Estimates, from a fitted model

Columns: ML-estimated compression modulus [GPa]; ML-estimated enthalpy of formation ΔH_f [eV/atom]
K$_{2}$MgGe$_{2}$O$_{6}$: 66 -2.26
Sc$_{6}$ZnGe$_{3}$Te$_{13}$: 43.8 -0.98
La$_{2}$Sn$_{2}$Te$_{7}$: 39.2 -0.96
Ta$_{0.85}$Zr$_{0.15}$C$_{0.99}$: 321 -0.79
FeIF: 30.6 -1.40
Ir$_{0.59}$Ru$_{0.41}$: 334 -0.03
PN: 59 -0.02
AsTe$_{2}$: 34.3 -0.01